Surrogate-model predictions

With ML-predicted HSE06, we obtain for one La atom in place of a host Hf atom directly beside a single Ni interstitial in baddeleyite-type HfO2 (remark: shallow levels aren't counted) a transition level below conduction band (0/-1) of 2.19 eV.
Calculations on one Sn atom in place of a host Al atom as a nearest neighbour of substitutional Ca on the Al site in α-Al2O3 with estimated HSE06 (remark: shallow levels aren't counted) yield a ε(0/-2) referenced to the valence band edge of 6.21 eV.
Calculations on C substituting for O paired with Fe occupying one Zr site at nearest-neighbour distance in monoclinic ZrO2 with ML-HSE06 yield an equilibrium binding energy at the host's own trapped hole's level of 0.21 eV.
With ML-HSE06, we obtain for Ba on Al's site next to Ga on Al's site in wurtzite AlN a stabilization energy of the pair in Ba_Al(+2) + Ga_Al(0) → Ba_Al–Ga_Al(+2) of 0.12 eV.